Machine-learning estimates, not calculations

{"compound": "HfO2", "space_group": "Pca21", "system": "interstitial C next to interstitial F", "method": "ML-HSE", "binding energy (positive if they attract) (between neutral defects) [eV]": 2.55}